crystal  theory  remark  ω_max(Γ) [cm^-1]
phenakite-type lithium selenate  ML-r2SCAN  without LO-TO splitting  918